Output of a DFT surrogate:

[ML-r2SCAN+rVV10] ML BiOCl/Ru (10-11): unrelaxed separation energy per unit area = 0.64 J/m^2
[ML-r2SCAN+rVV10] monolayer WSSe (S side down) on Ru(0001): unrelaxed separation energy per unit area = 1.46 J/m^2